At the ML-DFT-r2SCAN level, rhombohedral Li₁₆N₈Nb₂O (R3̄) shows a predicted electronic band gap of 3.75 eV.

At the ML-DFT-r2SCAN level, tetragonal ordered Ta₀.₅Nb₀.₅Mo₇ (P4/mmm) shows a plasma energy of 7.24 eV.